Surrogate-model predictions

4H-SiC, Cl in place of one C atom beside Au substituting for C
functional: estimated HSE06
remark: shallow levels aren't counted
-1/-2 thermodynamic level (from VBM): 2.97 eV

silicon, nearest-neighbour configuration of interstitial N and a single Mg atom replacing Si
functional: ML-HSE06
binding energy (positive if they attract) (between neutral defects): 1.96 eV

HfZrO4 (space group Pc), Al_Hf-Sb_Zr pair, an ordered alloy
functional: surrogate HSE06
remark: shallow levels aren't counted
+2/+1 ionization level above the VBM: 0.41 eV

monoclinic ZrO2 (space group P21/c), As_O-Ba_Zr pair
functional: ML-estimated HSE06
remark: shallow levels aren't counted
ε(+5/+3) above the valence band maximum: 1.35 eV

monoclinic HfO2, Al on Hf's site next to Cu on Hf's site
functional: estimated HSE06
remark: shallow levels aren't counted
transition level above valence band (-2/-3): 2.38 eV

hexagonal GaN, single Zn atom replacing Ga as a nearest neighbour of the Na_i defect
functional: estimated HSE06
binding energy when E_F lies at the conduction band's bottom: 0.71 eV

bixbyite In2O3 (space group Ia-3), V_O-Li_i pair
functional: ML-HSE06
binding energy of the +2 complex: -0.36 eV

bulk 2H-MoS2, lanthanum substituting for molybdenum next to the sulfur vacancy
functional: estimated HSE06
fixed-charge binding energy for La_Mo(+1) + v_S(0) → La_Mo–v_S(+1): 1.41 eV

Si2N2O (space group Cmc21), Ni interstitial next to one Y atom in place of a host Si atom
functional: ML-predicted HSE06
remark: shallow levels aren't counted
transition level above valence band (0/-1): 3.44 eV

α-Al2O3 (space group R-3c), complex of substitutional Sc on the Al sublattice and substitutional Sn on the Al sublattice
functional: surrogate HSE06
binding energy (positive if they attract) (Sc_Al(0) + Sn_Al(-1) → Sc_Al–Sn_Al(-1)): 0.4 eV

alpha-quartz SiO2 (space group P3221), 1NN complex of a single Li atom replacing Si with interstitial Cr
functional: ML-HSE06
remark: shallow levels aren't counted
position of the -2/-3 level above the VBM: 7.37 eV

zinc-blende GaAs (space group F-43m), Cu on Ga's site next to interstitial O
functional: ML-HSE06
binding energy of the 0 complex: 0.25 eV

fluorite CaF2, nearest-neighbor pair of boron substituting for calcium and a boron atom occupying a calcium site
functional: ML-predicted HSE06
binding energy of the -1 complex: 3.09 eV

beta-Ga2O3, first-neighbour pair formed by Li substituting for Ga and the I_O substitutional defect
functional: ML-predicted HSE06
binding energy evaluated at the conduction band's bottom: 1.8 eV

wurtzite AlN (space group P63mc), nearest-neighbor pair of Sn in place of one Al atom and Mg replacing an Al atom
functional: estimated HSE06
complex binding energy for total charge -2: -0.32 eV

litharge-type SnO, Ge_Sn-Mo_Sn pair
functional: surrogate HSE06
binding energy when E_F lies at the conduction band's bottom: -0.06 eV

hexagonal La2O3, missing oxygen atom beside a carbon atom occupying an oxygen site
functional: surrogate HSE06
binding energy (positive if they attract) (C_O(-2) + v_O(0) → C_O–v_O(-2)): 0.17 eV

In0.5Ga0.5As, with In and Ga in alternate (001) planes (the real alloy is mostly random), C_In-Na_i pair
functional: ML-predicted HSE06
remark: shallow levels aren't counted
location of ε(+2/0) above the valence band edge: 0.46 eV

crystalline InGaZnO4, with Ga and Zn ordered in rows, Ca on interstitial sites, q = +2
functional: ML-estimated HSE06
rate-limiting migration barrier: 1.1 eV

TiO2, Cr_int, q = +6, rutile
functional: ML-estimated r2SCAN
migration barrier: 0.91 eV

hexagonal GeO2, 1NN complex of Mg substituting for Ge with Hf at a site normally held by Ge
functional: ML-predicted HSE06
remark: shallow levels aren't counted
0/-1 ionization level above the VBM: 2.85 eV

zinc-blende SiGe (space group F-43m), vacancy of Si next to interstitial Co, an ordered alloy
functional: estimated HSE06
energy released by the reaction v_Si(-2) + Co_i(0) → v_Si–Co_i(-2): 1.86 eV

rhombohedral perovskite LaAlO3, Ni on La's site next to W on Al's site
functional: surrogate HSE06
energy lowering upon pairing, Ni_La(-3) + W_Al(0) → Ni_La–W_Al(-3): 0.89 eV

ZrSiO4 (space group I41/amd), interstitial Lu atoms in the +1 charge state, zircon-type
functional: surrogate HSE06
migration barrier: 0.32 eV